Machine-learning estimates, not calculations

* hexagonal ruthenium(0001)/cubic TmIn₃(110): ML-predicted r²SCAN+rVV10 work of interfacial separation 3.01 J/m^2
* Pm-3m TbHg(110) on P63/mmc Na3Sb(0001): ML-predicted r²SCAN+rVV10 (remark: this method failed a lab check: work of separation) work of interfacial separation 0.87 J/m^2